Surrogate-model predictions

Compound  Symmetry  Case  Theory  Remark  Result
β-Ga$_2$O$_3$  -  Ge substitutional on Ga neighboring interstitial Be  estimated HSE06 hybrid DFT  shallow levels aren't counted  (1+/3+) thermodynamic transition level below the conduction band edge 0.57 eV
m-ZrO$_2$  -  Si substitutional on O neighboring a Sr substitutional on Zr  estimated HSE06 hybrid DFT  shallow levels aren't counted  (3-/2-) thermodynamic transition level below the conduction band edge 1.29 eV
Cu$_2$O  Pn$\bar{3}$m  F substitutional on O neighboring a Re substitutional on Cu  ML-HSE06 hybrid DFT  shallow levels aren't counted  (0/1+) thermodynamic transition level below the conduction band edge 0.69 eV
bixbyite In2O3  Ia-3  interstitial F next to interstitial O  estimated HSE06 hybrid DFT  shallow levels aren't counted  (1-/0) thermodynamic transition level below the conduction band edge 1.08 eV
α-Al$_2$O$_3$  -  B substitutional on Al neighboring a Cd substitutional on Al  ML-estimated HSE06 hybrid DFT  shallow levels aren't counted  (1-/0) thermodynamic transition level below the conduction band edge 6.64 eV
argutite (GeO$_2$)  -  P substitutional on Ge neighboring a Zn substitutional on Ge  ML-predicted HSE06 hybrid DFT  shallow levels aren't counted  (0/1+) thermodynamic transition level below the conduction band edge 3.24 eV
4H-SiC  -  Sc substitutional on Si neighboring a vanadium substitutional on C  surrogate HSE06 hybrid DFT  shallow levels aren't counted  (1+/2+) thermodynamic transition level below the conduction band edge 2.81 eV
C  Fd$\bar{3}$m  substitutional B neighboring substitutional F  surrogate HSE06 hybrid DFT  shallow levels aren't counted  (1+/2+) thermodynamic transition level below the conduction band edge 4.58 eV
beta-Si3N4  P63/m  Hf on Si's site next to Li on Si's site  surrogate HSE06 hybrid DFT  shallow levels aren't counted  (3-/2-) thermodynamic transition level below the conduction band edge 3.25 eV
InGaZnO$_4$  P2/m  Nb substitutional on Ga neighboring a S substitutional on O, an ordered alloy  ML-HSE06 hybrid DFT  shallow levels aren't counted  (4+/6+) thermodynamic transition level below the conduction band edge 2.83 eV
m-HfO$_2$  -  La substitutional on Hf neighboring interstitial F  ML-predicted HSE06 hybrid DFT  shallow levels aren't counted  (2-/0) thermodynamic transition level below the conduction band edge 4 eV
tetragonal SrTiO3  I4/mcm  As on Ti's site next to W on Ti's site  ML-estimated HSE06 hybrid DFT  shallow levels aren't counted  (1+/3+) thermodynamic transition level below the conduction band edge 0.47 eV